Task: estimate the ML-HSE06+SOC result for the interface of InAs with Al0.9375Ga0.0625As0.0625Sb0.9375 grown on Hg0.375Mg0.625Te(001).
Answer: predicted band gap of the second layer 0.98 eV

Q: What does ML-HSE06+SOC give for the interface of Hg0.625Cd0.375Te with Cd0.8125Mg0.1875Te grown on GaSb(001)?
A: The predicted band gap of the second layer is 1.46 eV.

Task: estimate the ML-HSE06+SOC result for In0.0625Al0.9375As/Al0.125Ga0.875As on Ge(110).
Answer: predicted band gap of the second layer 1.45 eV

Task: estimate the ML-HSE06+SOC result for the interface of Si0.125Ge0.78125Sn0.09375 with Si grown on Ge(110).
Answer: predicted band gap of the second layer 0.83 eV